Estimates for ideal, clean interfaces

Task: estimate the ML-predicted r2SCAN+rVV10 result for Pbam Ti9Se2(100) on P63/mmc CaIn2P2(0001) (remark: this method failed a lab check: work of separation).
Answer: interface separation energy 2.62 J/m2